Crystal  Space group  Functional  Formation energy [eV/atom]
Se₄N₄  C2/c, no. 15  ML-r2SCAN+rVV10  0.3
HfBi₃K₃S₈  R3̄m, no. 166  ML-r2SCAN+rVV10  -1.1
GaBeK₃Si₂O₈  P2₁2₁2, no. 18  ML-r²SCAN  -2.6
Cu₂ScY₆  C2/m, no. 12  ML-r²SCAN  -0.1
AgNi₃Ti₂HfS₈  P222₁, no. 17  ML-GGA-PBEsol  -1.0
Al₂Mg₃Y₃  Cmcm, no. 63  ML-r²SCAN  -0.2
HgCuKF₆  Ima2, no. 46  ML-r²SCAN  -2.0
Ga₃Nb₃K  P6₃/m, no. 176  ML-r2SCAN+rVV10  -0.1